Machine-learning estimates, not calculations

Task: estimate the ML-estimated r²SCAN+rVV10 result for Fm-3m Co2MnGe(110) on Pmc21 ScAlN2(110) [wurtzite (10-10)] (remark: this method failed a lab check: work of separation).
Answer: W_sep 2.24 J m⁻²

Task: estimate the ML-estimated r²SCAN+rVV10 result for Bi(01-12) (R-3m) covered by Y2C(10-14) (R-3m).
Answer: W_sep 1.52 J m⁻²

Task: estimate the ML-estimated r²SCAN+rVV10 result for KLaO2(10-14) (R-3m) covered by SrMoO4(112) (I4_1/a).
Answer: W_sep 0.77 J m⁻²

Q: What does ML-estimated r²SCAN+rVV10 give for Re(0001)/calcite-type CaCO3(10−14) (remark: this method failed a lab check: a work of adhesion's change between two substrates)?
A: The W_sep is 0.97 J m⁻².

Q: What does ML-estimated r²SCAN+rVV10 give for SiTe2(0001) (P-3m1) covered by ZrTe(11-20) (P-6m2)?
A: The W_sep is 1.55 J m⁻².

Q: What does ML-estimated r²SCAN+rVV10 give for Ir(001) on TaC(110) (rock salt structure) (remark: this method has passed no lab check, and failed one on pairs that react)?
A: The W_sep is 5.76 J m⁻².

Q: What does ML-estimated r²SCAN+rVV10 give for LiAlSi(100) (F-43m) covered by Ba2In2O5(100) (Ima2)?
A: The W_sep is 4.46 J m⁻².

Q: What does ML-estimated r²SCAN+rVV10 give for BaTe(100) (Fm-3m) covered by CoSn(20-21) (P6/mmm) (remark: this method failed a lab check: work of separation)?
A: The W_sep is 0.71 J m⁻².

Task: estimate the ML-estimated r²SCAN+rVV10 result for I4/mmm KAgO(101) on P42/mnm ZnF2(101).
Answer: W_sep 0.81 J m⁻²

Task: estimate the ML-estimated r²SCAN+rVV10 result for I41/amd WB(001) on P42/mnm V8N(100).
Answer: W_sep 6.1 J m⁻²

Task: estimate the ML-estimated r²SCAN+rVV10 result for AlF3(01-12) (R-3c) covered by ScB2(10-11) (P6/mmm) (remark: this method failed a lab check: work of separation).
Answer: W_sep 0.7 J m⁻²

Q: What does ML-estimated r²SCAN+rVV10 give for F-43m LuNiSb(110) on I-42m Cu2HgSiTe4(110)?
A: The W_sep is 1.33 J m⁻².